Estimates, from a fitted model

For each compound: ML-estimated polycrystalline Poisson's ratio; ML-estimated hardness [gigapascals]
intermetallic HfZr₉Nb₆Al, 0.36, 4.06
Ti₃Si₀.₇Ge₀.₃C₂, 0.20, 3.51
calcium copper tungsten oxide Ca₂CuWO₆, 0.30, 7.8
titanium iridium carbide TiIr₀.₁₉₆C₀.₇₈₄, 0.23, 10.9
manganese iron boride Mn₂FeB₂, 0.23, 14.0
BTiV [No. 229], 0.22, 16.0
tin mercury fluoride Sn₂HgF₅, 0.27, 1.27
intermetallic BaCdSn, 0.22, 1.56